About these data: all values are estimated by a machine-learned model of the named method and are neither calculated nor measured. Some random noise has been added.

When Al on a host lattice site at the interface that Si(001) forms with amorphous Y2O3 (remark: an idealized interface; a learned potential made the glass) is treated with ML-r2SCAN, the minimum segregation energy (interface minus semiconductor interior, at the most favourable site) is -0.9 eV.
The neutral-pair binding energy obtained with ML-HSE06 for monolayer WS2 containing the vanadium adatom and Sb substituting for W as nearest neighbours is 3.7 eV.
Q: What is the ML-HSE06 pairing energy (isolated neutral defects minus neutral pair, positive if bound) for Ti on the W sublattice in the first coordination shell of Cr occupying one W site in monolayer WSe2? A: 1.0 eV.
The table lists the ML-r2SCAN relaxed work of separation (cost per unit area of detaching the film, with the impurity on the more favourable face) for Pd(001) on rutile-type SnO2(101) with an amount of C equivalent to 1/3 ML between them (remark: not checked against measurements) as 0.9 J/m2.
This section concerns the 1NN complex of the Cu_i defect with P at a site normally held by C in 4H-SiC, whose pair binding energy (energy of the isolated neutral defects minus that of the neutral pair) in ML-HSE06 is 0.9 eV.
The ML-HSE06 value of the defect-pair binding energy (all species neutral, positive for attraction) for a complex of one Ag atom in an interstitial position and Te substituting for O at nearest-neighbour separation in HfSiO4 (I41/amd) is 0.6 eV.
At the ML-r2SCAN level, the segregation energy (minimum dopant energy over interface sites minus its energy within the semiconductor) for Re on Si(110) with an interstitial F atom at the interface (remark: an idealized interface) is -1.64 eV.
The ML-HSE06 defect-pair binding energy (all species neutral, positive for attraction) for the Si_Ge substitutional defect and interstitial Ag side by side in Ge is -0.08 eV.
